Within ML-r²SCAN, the (101) surface of Ni5AlGe [P4/mmm] is found to have a specific surface energy of 2.1 J m⁻².
A selenium vacancy in SrGa2Se4 [Fddd, orthorhombic] (growth conditions giving the lowest defect formation energy) was studied in ML-r2SCAN with HSE06 band edges (remark: further charges may be stable), where its midgap formation energy equals 2.0 eV.
Within ML-r²SCAN, La6Ga9Cu6Pd [P-6m2, hexagonal] is found to have a G-modulus of 34 GPa.
the (021) TiTc2 surface [Pmmn, orthorhombic] was studied in ML-r²SCAN, where its specific surface energy equals 2.9 J m⁻².
A silver vacancy in AgGePS [R3m, rhombohedral] was studied in ML-HSE (remark: further charges may be stable), where its acceptor level (0/-1) above E_v equals 0.1 eV.
Mg2ScCr3Te8 [R-3m, rhombohedral] was studied in ML-r2SCAN+rVV10, where its predicted energy gap equals 0.6 eV.
Within ML-r²SCAN, La3Pt [Cmcm, orthorhombic] is found to have a bare plasma frequency ω_pl of 2.6 eV.
the (710) Cu9Mg5 surface [C2/m, monoclinic] was studied in ML-RPBE, where its OOH adsorption energy using the revised PBE functional of Hammer, Hansen and Nørskov equals 2.5 eV.
the (100) Sc5HfN5 surface [C2/m, monoclinic] was studied in ML-r2SCAN+rVV10, where its vacuum work function equals 2.5 eV.
Within ML-r2SCAN with HSE06's shift, amorphous Si81Sr10B9 oxide (remark: a learned potential made the glass; this method failed a lab check) is found to have a predicted Tauc band gap of 7.1 eV.
CaSi4O9 [C2, monoclinic] was studied in ML-r²SCAN, where its predicted energy gap equals 5.7 eV.
Sulfur substituting for phosphorus in AlSiP [P3m1, trigonal] was studied in ML-DD-RSH-CAM (remark: further charges may be stable), where its donor level (+1/0) above E_v equals 1.7 eV.